Estimates for ideal, clean interfaces

formula & functional & remark & work of separation [J/m²] \\
\hline
Fm-3m ScSb(100) on Pnma TiB(101) & estimated r²SCAN+rVV10 & - & 2.4 \\
trigonal Ta$_2$C(01$\bar{1}$1) grown on trigonal PtSe$_2$(0001) & estimated r²SCAN+rVV10 & - & 1.6 \\
P6/mmm AlB2(10-11) on R-3m Ca2PI(0001) & estimated r²SCAN+rVV10 & this method failed a lab check: work of separation & 0.2 \\
R-3c LaAlO3(10-14) on Pbcn BiVO4(010) & estimated r²SCAN+rVV10 & - & 1 \\
P63/mmc AuSn(10-11) on Im-3m Mo(111) & estimated r²SCAN+rVV10 & - & 3.1 \\
I4/mcm W5Si3(110) on Pm-3m TbZn(110) & estimated r²SCAN+rVV10 & - & 3.3 \\
tetragonal Ba$_2$ZnN$_2$(110) grown on monoclinic Ta$_2$O$_5$(100) & estimated r²SCAN+rVV10 & - & 1.2 \\
Fm-3m Co(100) on I4/mmm TiGa3(101) & estimated r²SCAN+rVV10 & - & 3.8 \\
face-centered cubic Pd(100) grown on fcc Cu(110) & estimated r²SCAN+rVV10 & - & 3.6 \\
cubic CoSi$_2$(110) grown on face-centered cubic Rh(110) & estimated r²SCAN+rVV10 & - & 4.8 \\
tetragonal Y$_2$BiO$_2$(103) grown on tetragonal Mo$_2$B(101) & estimated r²SCAN+rVV10 & - & 2.2 \\
tetragonal LaCuOS(001) grown on cubic RuS$_2$(100) & estimated r²SCAN+rVV10 & - & 1.3 \\